Estimates for ideal, clean interfaces

According to surrogate r²SCAN+rVV10, Th(111) covered by Ca(111) has a work of separation per unit area of 1.31 J/m^2.
At the surrogate r²SCAN+rVV10 level, BiTaO₄(010) covered by CoCr₂O₄(111) shows a work of separation per unit area of 1.32 J/m^2.